ZrTa5 (No. 12), (010) slab by ML-r2SCAN -> surface energy 2.34 J/m²
KGeNbO5 (No. 2) by ML-r2SCAN+rVV10 -> mean electron mass 1.34 electron masses
La2InAlO6 (No. 14), O vacancy by ML-HSE06 (remark: further charges may be stable) -> transition level above valence band (+1/0) 3.06 eV
RuMo7Se16 (No. 1) by ML-r2SCAN+rVV10 -> hole mass 1.68 m_e
Mg3CrFe16 (No. 161), (Fe_Mg + Mg_Fe) defect complex, charge: 0 by ML-r2SCAN -> energy to exchange two nearby atoms 0.35 eV
Al0.0625Ga0.9375As0.5625Sb0.4375/Zn0.5625Cd0.3125Mg0.125S0.3125Se0.4375Te0.25 heterostructure, coherently strained to (001)-oriented In0.5Ga0.5P by ML-HSE06 + SOC (remark: this method failed a lab check) -> hole barrier from the first layer into the second 1.11 eV
NbRhGa (No. 194) by ML-r2SCAN -> energy of formation -0.58 eV per atom
Ti11FeSi3C2 (No. 166), migration of the Ti vacancy, path: the easiest by ML-r2SCAN on a learned potential's paths -> migration barrier 1.22 eV
crystalline VAlC2 deposited on ZrO2 by ML-r2SCAN (remark: a learned potential made the glass; this method failed a lab check) -> effective work function 3.72 eV
InAs0.5P0.5/In0.3125Al0.6875P on AlAs0.25Sb0.75(001) by ML-HSE06 + SOC (remark: this method failed a lab check) -> electron barrier from the first layer into the second 0.47 eV
Cd2Zr3O8 (No. 12) by ML-r2SCAN -> mean lattice thermal conductivity with one isotope of each element at 300 K by the Boltzmann equation in r2SCAN 5.0 W/(m K)
ML Bi2Se3 in contact with Pd (111) by ML-r2SCAN+rVV10 with HSE06 band edges (remark: this method failed a lab check) -> electron barrier -0.49 eV
PbScAlO4 (No. 160) by ML-r2SCAN -> shear modulus 59 GPa
non-crystalline As42Se38Ga10Si10 by an ML model of a learned potential -> density 4.19 g/cm³
Li8Ca7LaSb9 (No. 71) by ML-r2SCAN+rVV10 -> predicted band gap 0.13 eV
TiTa2 (No. 139), (Ta_Ti + Ti_Ta) defect complex, charge: 0 by ML-r2SCAN -> energy to exchange two nearby atoms 0.04 eV
CoCO3F (No. 10) by ML-r2SCAN+U -> hole mass 5.7 m_e
Mg5CdS6 (No. 12), Tb atom occupying a Cd lattice site by ML-r2SCAN with HSE06 band edges (remark: further charges may be stable; 4f levels left out) -> transition level above valence band (+1/0) 3.05 eV
BeAl2Si2O8 (No. 142) by ML-r2SCAN -> electronic permittivity 2.95
Cs3Li3Sc2Br6Cl6 (No. 5) by ML-r2SCAN -> energy of formation -2.15 eV per atom
YScPtAg (No. 99), (001) slab by ML-r2SCAN -> work function 3.83 eV
RaMoO4 (No. 2) by ML-r2SCAN -> static permittivity 9.7
Pnma PrScO3(100) on R-3m RbErS2(10-14) by ML-r2SCAN+rVV10 with HSE06 band edges (remark: 4f levels left out) -> valence offset (film less substrate) -1.61 eV
SrPt3Cr4O12 (No. 204) by ML-r2SCAN -> plasma frequency 1.49 eV
sodium chromium pyrophosphate (NaCrP2O7) (No. 5) by ML-r2SCAN+U -> bulk modulus 117 GPa
Sc3MnC4 (No. 71), (010) slab by ML-PBEsol -> work function 3.46 eV
non-crystalline Al2O3/B2O3-doped Nb2O5 (7 mol% Al2O3 and 4 mol% B2O3) by ML-r2SCAN (remark: a learned potential made the glass) -> static dielectric constant 21.1
P42/mnm MgF2(100) on F-43m ScNiBi(110) by ML-r2SCAN+rVV10 (remark: this method failed a lab check) -> work of separation 0.76 J/m²
HfNiIr2 (P4/mmm) by ML-r2SCAN -> shear modulus 137 GPa
CaTi2O4 (001) (Cmcm) on top of BaF2 (111) (Fm-3m) by ML-r2SCAN+rVV10 (remark: this method failed a lab check) -> work of separation 0.97 J/m²
MgO (100) (Fm-3m) on top of Mg3P2O8 (011) (P21/c) by ML-r2SCAN+rVV10 (remark: this method failed a lab check) -> work of separation 0.52 J/m²
amorphous Ag3Sb3Te94 by ML-r2SCAN+rVV10 (remark: a learned potential made the glass) -> formation energy 0.12 eV/atom